crystal & method & remark & result \\
\hline
cubic NbRuSb(110) covered by RhSbO$_{4}$(100) [I4$_{1}$/amd] & ML-r²SCAN+rVV10 with HSE06 band edges & - & E$_{v}$(RhSbO$_{4}$) - E$_{v}$(NbRuSb) -1.27 eV \\
tetragonal NiF$_{2}$(100) covered by cubic AlAs(100) & ML-r²SCAN+rVV10 with HSE06 band edges & - & E$_{v}$(AlAs) - E$_{v}$(NiF$_{2}$) 3.32 eV \\
tetragonal InGaP$_{2}$(100) [zincblende (110)] covered by tetragonal MgSiAs$_{2}$(101) & ML-r²SCAN+rVV10 with HSE06 band edges & - & E$_{v}$(MgSiAs$_{2}$) - E$_{v}$(InGaP$_{2}$) 0.06 eV \\
rhombohedral Bi$_{2}$Te$_{3}$(0001) covered by tetragonal ZnF$_{2}$(110) & ML-r²SCAN+rVV10 with HSE06 band edges & - & E$_{v}$(ZnF$_{2}$) - E$_{v}$(Bi$_{2}$Te$_{3}$) -4.69 eV \\
orthorhombic YAlO$_{3}$(001) covered by cubic C(110), lattice match 2 & ML-r²SCAN+rVV10 with HSE06 band edges & - & E$_{v}$(C) - E$_{v}$(YAlO$_{3}$) 2.59 eV \\
orthorhombic BaMgF$_{4}$(010) covered by cubic SrO(100) & ML-r²SCAN+rVV10 with HSE06 band edges & - & E$_{v}$(SrO) - E$_{v}$(BaMgF$_{4}$) 4.60 eV \\
monoclinic TaON(111) covered by orthorhombic CaPtO$_{3}$(010) & ML-r²SCAN+rVV10 with HSE06 band edges & - & E$_{v}$(CaPtO$_{3}$) - E$_{v}$(TaON) 0.64 eV \\
tetragonal ScVO$_{4}$(100) covered by rhombohedral GeTe(11$\bar{2}$0) & ML-r²SCAN+rVV10 with HSE06 band edges & - & E$_{v}$(GeTe) - E$_{v}$(ScVO$_{4}$) 3.84 eV \\
orthorhombic AlGaN$_{2}$(010) [wurtzite (10-10)] covered by rhombohedral CuInO$_{2}$(01$\bar{1}$2) & ML-r²SCAN+rVV10 with HSE06 band edges & - & E$_{v}$(CuInO$_{2}$) - E$_{v}$(AlGaN$_{2}$) 1.04 eV \\
F-43m LiZnN(110) on Fd-3m Ge(111) & ML-r²SCAN+rVV10 with HSE06 band edges & - & E$_{v}$(LiZnN) - E$_{v}$(Ge) -1.27 eV \\
monoclinic LaTaO$_{4}$(001) covered by orthorhombic MgB$_{7}$(010) & ML-r²SCAN+rVV10 with HSE06 band edges & - & E$_{v}$(MgB$_{7}$) - E$_{v}$(LaTaO$_{4}$) 3.14 eV \\
orthorhombic CoAsS(010) covered by monoclinic Y$_{2}$SiO$_{5}$(10$\bar{1}$) & ML-r²SCAN+rVV10 with HSE06 band edges & - & E$_{v}$(Y$_{2}$SiO$_{5}$) - E$_{v}$(CoAsS) -2.28 eV \\
tetragonal AlInP$_{2}$(100) [zincblende (110)] covered by hexagonal BaAgSb(0001) & ML-r²SCAN+rVV10 with HSE06 band edges & - & E$_{v}$(BaAgSb) - E$_{v}$(AlInP$_{2}$) 1.81 eV \\
cubic PtAs$_{2}$(110) covered by orthorhombic Ba$_{5}$Sb$_{4}$(100) & ML-r²SCAN+rVV10 with HSE06 band edges & - & E$_{v}$(Ba$_{5}$Sb$_{4}$) - E$_{v}$(PtAs$_{2}$) 0.14 eV \\
P63/mmc WS2(0001) on C2/m Y2Si2O7(110), fit 2 & ML-r²SCAN+rVV10 with HSE06 band edges & - & E$_{v}$(WS$_{2}$) - E$_{v}$(Y$_{2}$Si$_{2}$O$_{7}$) 2.32 eV \\
hexagonal MoTe$_{2}$(0001) covered by trigonal Cs$_{2}$PtC$_{2}$(10$\bar{1}$0) & ML-r²SCAN+rVV10 with HSE06 band edges & - & E$_{v}$(Cs$_{2}$PtC$_{2}$) - E$_{v}$(MoTe$_{2}$) 1.08 eV \\
orthorhombic Cu$_{3}$PSe$_{4}$(010) covered by orthorhombic Cs$_{2}$S$_{3}$(110) & ML-r²SCAN+rVV10 with HSE06 band edges & - & E$_{v}$(Cs$_{2}$S$_{3}$) - E$_{v}$(Cu$_{3}$PSe$_{4}$) 0.09 eV \\
monoclinic Ba$_{2}$Bi$_{2}$O$_{5}$(011) covered by hexagonal SrAgP(0001) & ML-r²SCAN+rVV10 with HSE06 band edges & - & E$_{v}$(SrAgP) - E$_{v}$(Ba$_{2}$Bi$_{2}$O$_{5}$) 2.88 eV \\
rhombohedral CaUO$_{4}$(01$\bar{1}$2) covered by orthorhombic GeS(100) & ML-r²SCAN+rVV10 with HSE06 band edges & - & E$_{v}$(GeS) - E$_{v}$(CaUO$_{4}$) 2.61 eV \\
rhombohedral RbDyO$_{2}$(0001) covered by rhombohedral RbLaO$_{2}$(0001) & ML-r²SCAN+rVV10 with HSE06 band edges & 4f levels left out & E$_{v}$(RbLaO$_{2}$) - E$_{v}$(RbDyO$_{2}$) 0.14 eV \\
cubic RuSi(110) covered by orthorhombic In$_{4}$Te$_{3}$(010) & ML-r²SCAN+rVV10 with HSE06 band edges & - & E$_{v}$(In$_{4}$Te$_{3}$) - E$_{v}$(RuSi) -0.02 eV \\
rhombohedral ZnSnF$_{6}$(11$\bar{2}$0) covered by monoclinic Ga$_{2}$O$_{3}$(100) & ML-r²SCAN+rVV10 with HSE06 band edges & - & E$_{v}$(Ga$_{2}$O$_{3}$) - E$_{v}$(ZnSnF$_{6}$) 2.64 eV \\
cubic CsPbBr$_{3}$(110) covered by cubic RbCl(110) & ML-r²SCAN+rVV10 with HSE06 band edges & - & E$_{v}$(RbCl) - E$_{v}$(CsPbBr$_{3}$) -2.69 eV \\
orthorhombic Ag$_{2}$BaSnS$_{4}$(001) covered by cubic CdS(110) & ML-r²SCAN+rVV10 with HSE06 band edges & - & E$_{v}$(CdS) - E$_{v}$(Ag$_{2}$BaSnS$_{4}$) -1.27 eV \\
Fd-3m C(110) on Pbcn AlTaO4(010) & ML-r²SCAN+rVV10 with HSE06 band edges & - & E$_{v}$(C) - E$_{v}$(AlTaO$_{4}$) 1.95 eV \\
monoclinic Ba$_{2}$ZnO$_{3}$(001) covered by cubic InAs(110) & ML-r²SCAN+rVV10 with HSE06 band edges & - & E$_{v}$(InAs) - E$_{v}$(Ba$_{2}$ZnO$_{3}$) 1.99 eV \\
F-43m BeSe(100) on P41212 MgAs4(100) & ML-r²SCAN+rVV10 with HSE06 band edges & - & E$_{v}$(BeSe) - E$_{v}$(MgAs$_{4}$) -0.74 eV \\
rhombohedral Bi$_{2}$Te$_{2}$Se(0001) covered by cubic KCl(110) & ML-r²SCAN+rVV10 with HSE06 band edges & - & E$_{v}$(KCl) - E$_{v}$(Bi$_{2}$Te$_{2}$Se) -2.06 eV \\
cubic BeTe(110) covered by cubic PbF$_{2}$(110) & ML-r²SCAN+rVV10 with HSE06 band edges & - & E$_{v}$(PbF$_{2}$) - E$_{v}$(BeTe) -3.44 eV \\
cubic Cu$_{3}$TaS$_{4}$(100) covered by orthorhombic Ba$_{2}$ZnBi$_{2}$(010) & ML-r²SCAN+rVV10 with HSE06 band edges & - & E$_{v}$(Ba$_{2}$ZnBi$_{2}$) - E$_{v}$(Cu$_{3}$TaS$_{4}$) 2.53 eV \\
orthorhombic FeAs$_{2}$(101) covered by cubic KMnF$_{3}$(110), lattice match 2 & ML-r²SCAN+rVV10 with HSE06 band edges & - & E$_{v}$(KMnF$_{3}$) - E$_{v}$(FeAs$_{2}$) -1.92 eV \\
cubic NaBr(100) covered by rhombohedral Bi$_{4}$Te$_{3}$(10$\bar{1}$1) & ML-r²SCAN+rVV10 with HSE06 band edges & - & E$_{v}$(Bi$_{4}$Te$_{3}$) - E$_{v}$(NaBr) 2.59 eV \\